Wherever a method is named below, the value is a machine-learned estimate of what it would give, not a calculation or measurement. Some random noise has been added.

Q: What is the ML-predicted HSE06 hybrid DFT incremental interstitial binding energy for interstitial carbon added to the P2V complex in Ge (germanium) (remark: all defects neutral)? A: about 3.2 eV.
The predicted Eb (positive = bound) for neutral defects for Ga on Si's site next to interstitial Nb in zinc-blende SiGe (F-43m, an ordered alloy), using ML-predicted HSE06 hybrid DFT, is 1.2 eV.
The table lists the ML-predicted HSE06 hybrid DFT total binding energy for the vacancy-dopant cluster Zn3TeV in diamond cubic Si (remark: all defects neutral) as 8.57 eV.
In ML-predicted HSE06 hybrid DFT, the binding energy (positive if they attract) (between neutral defects) associated with a vacancy–N defect pair (V(Ge)–N(Si)) in zincblende SiGe (chemically ordered alloy) is 1.61 eV.
For a nearest-neighbor Cl_Si–Nb_Si pair in diamond cubic elemental silicon (#227), we find the ML-predicted HSE06 hybrid DFT complex binding energy (neutral pair from neutral constituents, isolated defects minus complex) to be 1.9 eV.
Property: binding energy Eb (positive means attraction) for neutral defects; system: an interstitial Nb atom adjacent to an Au-for-Ge substitution in zinc-blende Si₀.₅Ge₀.₅ (#216, ordered alloy); ML-predicted HSE06 hybrid DFT value: 1.70 eV.
[ML-predicted HSE06 hybrid DFT] The total neutral-cluster binding energy for a vacancy whose nearest neighbours include three C and one Sn in diamond-cubic Ge (Fd-3m) is about 0.78 eV.
Method: ML-predicted HSE06 hybrid DFT; property: binding energy of the complex for neutral pair from neutral constituents (energy cost of separating the pair); structure: a complex of a Bi substitutional and Zn in an interstitial position (Bi(Ge)–Zn(i)) in diamond-cubic Ge (Fd-3m, no. 227); value: 0.5 eV.
For a substitutional Mg dopant paired with a substitutional Re dopant (Mg_Si–Re_Si) in diamond cubic silicon, we find the ML-predicted HSE06 hybrid DFT binding energy (positive if they attract) (between neutral defects) to be 1.4 eV.
